Within ML-r2SCAN, LaPd6Au (space group P4/mmm, no. 123) is found to have a plasma energy of 3.8 eV.
ordered MgRh2Ga0.5In0.5 (space group P4/mmm, no. 123) was studied in ML-r2SCAN, where its bulk modulus B equals 163 GPa.
Within ML-r2SCAN, amorphous Zn37In29Sn25Sb9 oxide (remark: a learned potential made the glass) is found to have an ε_s of 15.
Within ML-r2SCAN, the TiSiO4(10-1) surface (space group C2/c, no. 15) is found to have an ionization potential (IP) of 8.1 eV.